Output of a DFT surrogate for materials that may not exist (not first-principles results):

Q: What does ML-r2SCAN with HSE06's shift give for amorphous Ga2O3–HfO2–Nb2O5 (27.2 mol% Ga2O3, 52.9 mol% HfO2, 19.9 mol% Nb2O5) (remark: a learned potential made the glass; this method failed a lab check)?
A: The predicted Tauc optical gap is 4.4 eV.